These calculated values have been blurred a little, so none is exact

Calculations on F on the C site next to a P atom occupying a Si site in 4H-SiC with approximate HSE06 yield a pair binding energy at total charge +2 of 0.27 eV.
Calculations on substitutional Mg on the Hf site in the first coordination shell of F at a site normally held by O in polar orthorhombic HfO2 with approximate HSE06 yield a -1/-3 charge-state transition energy above the VBM of 5.42 eV.
With approximate HSE06, we obtain for the Ge_Ga-Sc_Ga complex in wurtzite GaN a binding energy for all-neutral constituents of 0.02 eV.
With approximate HSE06, we obtain for a nearest-neighbor pair of an Al_Si substitution and substitutional Al on the Si sublattice in diamond cubic Si [Fd-3m] a -1/-2 level relative to the VBM of 1.42 eV.